1. NiScO₂Br (C2/m): ML-r²SCAN shifted to the HSE06 gap refractive index in the long-wavelength limit 2.02
2. Sr₈Ge₃VO₁₆ (I-42m): ML-r2SCAN K/G 2.00
3. BiGa₃O₆ (C2/m), at 300 K: ML-r2SCAN frequency ω at which the normalized cumulative κL reaches 50% 55.9 cm-1
4. Rb₅S₂I (I4/mcm): ML-r²SCAN+rVV10 C44 7.4 GPa
5. YMg₈Pd₄ (I4/mmm): ML-r2SCAN bandwidth of hyperbolic dispersion 0.000 eV
6. Sn2GaTe4 (Fd-3m): ML-r²SCAN+rVV10 ε1 at 633 nm 13.4
7. Ta3Te5 (P21/m): ML-r²SCAN+rVV10 calculated density 9.5 g/cm^3
8. NaCu₂Cl₄ (Fddd): ML-r²SCAN+rVV10 saturation magnetisation μ_0M_s 0.058 T
9. Cu₄Ag₃Ge₉Ir₂S₁₂ (Pm): ML-r2SCAN interband ε2 at 3 eV 10.0
10. NaGdTe₂ (Fd-3m): ML-r²SCAN+rVV10 and r²SCAN hole Fröhlich coupling constant 1.54
11. Mg₃PtSn (C2/m): ML-r2SCAN interband ε2 at 1 eV 30.2
12. Nb₃W₄Mo (P4/mmm): ML-r2SCAN C12 171 GPa
13. Nb₂OTe₄N₁₀ (P-1): ML-r²SCAN+rVV10 shifted to the HSE06 gap predicted energy difference ΔE (absorption onset minus band gap) 0.221 eV
14. Cs₃PbBi₂ (Ibam): ML-r²SCAN+rVV10 Drude plasma energy (maximum over directions) 2.14 eV
15. La₂ScAg₂ (Immm): ML-r2SCAN 700–1350 nm absorption cross section per volume of a sphere in water in the small-particle limit 4.80 μm²/μm³
16. Cs₂B₂S₉ (R3): ML-r²SCAN+rVV10 shifted to the HSE06 gap real part of the refractive index for E ∥ c at 589 nm 2.11